Machine-learning estimates, not calculations

When orthorhombic CsS (011) deposited on orthorhombic BaZnF4 (110) is calculated with ML-predicted r²SCAN+rVV10, the work of separation is 0.52 J m⁻².

When hexagonal Ho (10-11) deposited on β-DyH2 (111) is calculated with ML-predicted r²SCAN+rVV10, the work of separation is 1.65 J m⁻².